Machine-learning estimates, not calculations

- YPt$_2$(100) [Fd$\bar{3}$m] covered by TaN(10$\bar{1}$0) [P$\bar{6}$m2]: ML-r²SCAN+rVV10 separation work 2.34 J m⁻²